{"compound": "monoclinic CuHgGaTe3", "space_group": "Cm", "method": "ML-r²SCAN+rVV10", "Debye temperature ΘD based on the mean phonon frequency ⟨ω⟩ [K]": 220}
{"compound": "tetragonal PdTcO4", "space_group": "I4_1md", "method": "ML-r²SCAN", "Debye temperature ΘD based on the mean phonon frequency ⟨ω⟩ [K]": 734}
{"compound": "orthorhombic GdYMo2O8", "space_group": "Pmmm", "method": "ML-r²SCAN+U", "Debye temperature ΘD based on the mean phonon frequency ⟨ω⟩ [K]": 677}
{"compound": "hexagonal Sr3LuRu2O9", "space_group": "P6_3/mmc", "method": "ML-r²SCAN", "Debye temperature ΘD based on the mean phonon frequency ⟨ω⟩ [K]": 585}
{"compound": "cubic La2Ga2Ni", "space_group": "Pm-3m", "method": "ML-r²SCAN", "Debye temperature ΘD based on the mean phonon frequency ⟨ω⟩ [K]": 214}
{"compound": "trigonal MgHfTeO6", "space_group": "P-31c", "method": "ML-r²SCAN", "Debye temperature ΘD based on the mean phonon frequency ⟨ω⟩ [K]": 746}
{"compound": "trigonal EuIr2P2", "space_group": "P3_221", "method": "ML-r²SCAN", "Debye temperature ΘD based on the mean phonon frequency ⟨ω⟩ [K]": 407}
{"compound": "trigonal Li(SnH3)Al3H8", "space_group": "P3_221", "method": "ML-r²SCAN+rVV10", "Debye temperature ΘD based on the mean phonon frequency ⟨ω⟩ [K]": 1584}
{"compound": "BaLaAsO", "space_group": "P63mc", "method": "ML-r²SCAN", "Debye temperature ΘD based on the mean phonon frequency ⟨ω⟩ [K]": 297}
{"compound": "orthorhombic KInAs4", "space_group": "Fdd2", "method": "ML-r²SCAN", "Debye temperature ΘD based on the mean phonon frequency ⟨ω⟩ [K]": 262}
{"compound": "tetragonal Zr2AgGe2", "space_group": "P4/mbm", "method": "ML-r²SCAN", "Debye temperature ΘD based on the mean phonon frequency ⟨ω⟩ [K]": 297}
{"compound": "eta-carbide Nb4Ni2C", "method": "ML-r²SCAN", "Debye temperature ΘD based on the mean phonon frequency ⟨ω⟩ [K]": 463}
{"compound": "HgI3", "space_group": "P-1", "method": "ML-r²SCAN+U+rVV10", "Debye temperature ΘD based on the mean phonon frequency ⟨ω⟩ [K]": 138}
{"compound": "tetragonal ZnSnS2", "space_group": "I-42d", "method": "ML-r²SCAN", "Debye temperature ΘD based on the mean phonon frequency ⟨ω⟩ [K]": 330}
{"compound": "trigonal Hf2TiC3", "space_group": "P-3m1", "method": "ML-r²SCAN", "Debye temperature ΘD based on the mean phonon frequency ⟨ω⟩ [K]": 740}
{"compound": "hexagonal LaAl5", "space_group": "P6/mmm", "method": "ML-r²SCAN", "Debye temperature ΘD based on the mean phonon frequency ⟨ω⟩ [K]": 393}
{"compound": "BeCoCr4S8", "space_group": "F-43m", "method": "ML-r²SCAN", "Debye temperature ΘD based on the mean phonon frequency ⟨ω⟩ [K]": 520}
{"compound": "TlTeF5", "space_group": "Pnma", "method": "ML-r²SCAN+rVV10", "Debye temperature ΘD based on the mean phonon frequency ⟨ω⟩ [K]": 433}
{"compound": "orthorhombic BaSr2MgSn4Te8", "space_group": "Immm", "method": "ML-r²SCAN+rVV10", "Debye temperature ΘD based on the mean phonon frequency ⟨ω⟩ [K]": 164}
{"compound": "cubic Bi3Al5O12", "space_group": "Ia-3d", "method": "ML-r²SCAN", "Debye temperature ΘD based on the mean phonon frequency ⟨ω⟩ [K]": 748}
{"compound": "monoclinic Mn3Tl2ZnIn2S8", "space_group": "P2/c", "method": "ML-r²SCAN", "Debye temperature ΘD based on the mean phonon frequency ⟨ω⟩ [K]": 313}
{"compound": "rhombohedral NaCaBiWO6", "space_group": "R3", "method": "ML-r²SCAN", "Debye temperature ΘD based on the mean phonon frequency ⟨ω⟩ [K]": 598}
{"compound": "NbSiSe", "space_group": "P4/nmm", "method": "ML-r²SCAN", "Debye temperature ΘD based on the mean phonon frequency ⟨ω⟩ [K]": 433}
{"compound": "hexagonal Ba3LuRu2O9", "space_group": "P6_3/mmc", "method": "ML-r²SCAN", "Debye temperature ΘD based on the mean phonon frequency ⟨ω⟩ [K]": 565}